Nb3Ir on top of zinc oxide (000-1)
functional: ML-r2SCAN with HSE06 band edges
remark: this method failed a lab check
barrier height Φ_Bn: 0.21 eV